Estimated by a model fitted to DFT

{"formula": "C2/m cobalt monogermanide (110) on an I4/mmm titanium trialuminide (001) substrate", "xc": "surrogate r2SCAN+rVV10", "work of separation per unit area [J/m2]": 3.7}
{"formula": "Mo(110) on Ti-ended Ti3SiC2(0001) (312 MAX structure)", "xc": "surrogate r2SCAN+rVV10", "remark": "this method has passed no lab check, and failed one on pairs that react", "interface separation energy [J/m2]": 4.9}
{"formula": "Pnma Ru2Si(010) on Pm-3m K3AuO(110)", "xc": "surrogate r2SCAN+rVV10", "remark": "this method failed a lab check: work of separation", "work of separation per unit area [J/m2]": 0.7}
{"formula": "Pnma AlO2H(100) on P4/nmm BaHCl(001)", "xc": "surrogate r2SCAN+rVV10", "work of separation per unit area [J/m2]": 0.5}
{"formula": "P4/mmm BaNb7O9(001) on a Pm-3m CoGa(110) substrate", "xc": "surrogate r2SCAN+rVV10", "work of separation per unit area [J/m2]": 1.5}
{"formula": "P6_3/mcm pentatitanium trisilicide (0001) on a P6_3/mmc chromium aluminum carbide (0001) substrate", "xc": "surrogate r2SCAN+rVV10", "work of separation per unit area [J/m2]": 5}
{"formula": "Fm-3m nickel(111) on an Im-3m vanadium(100) substrate", "xc": "surrogate r2SCAN+rVV10", "work of separation per unit area [J/m2]": 4.8}
{"formula": "P-3m1 magnesium iodide (0001) on a R-3m KLaO2(10-14) substrate", "xc": "surrogate r2SCAN+rVV10", "work of separation per unit area [J/m2]": 0.3}
{"formula": "P6/mmm SrPd5(10-10) on R-3m CaCN2(01-12)", "xc": "surrogate r2SCAN+rVV10", "remark": "this method failed a lab check: work of separation", "work of separation per unit area [J/m2]": 1}
{"formula": "Fm-3m scandium antimonide (100) on a Fm-3m cobalt disilicide (110) substrate", "xc": "surrogate r2SCAN+rVV10", "work of separation per unit area [J/m2]": 1.8}
{"formula": "P6_3/mmc molybdenum diselenide (0001) on a Fm-3m barium fluoride (110) substrate", "xc": "surrogate r2SCAN+rVV10", "work of separation per unit area [J/m2]": 0.3}
{"formula": "Im-3m Fe(110) on Pm-3m BaZrO3(100)", "xc": "surrogate r2SCAN+rVV10", "remark": "this method failed a lab check: work of separation", "work of separation per unit area [J/m2]": 1.1}
{"formula": "I4/mcm Ir3Si(001) on Pnma HfSi(110)", "xc": "surrogate r2SCAN+rVV10", "work of separation per unit area [J/m2]": 4.9}
{"formula": "P6_3/mmc nickel antimonide (0001) on a Pnma hafnium monosilicide (001) substrate", "xc": "surrogate r2SCAN+rVV10", "work of separation per unit area [J/m2]": 4.2}
{"formula": "Fm-3m ytterbium(100) on a Pm-3m Cu3Au(111) substrate", "xc": "surrogate r2SCAN+rVV10", "work of separation per unit area [J/m2]": 2.5}
{"formula": "P6_3/mmc ruthenium(0001) on an I4/m Nb5Se4(110) substrate", "xc": "surrogate r2SCAN+rVV10", "work of separation per unit area [J/m2]": 2.6}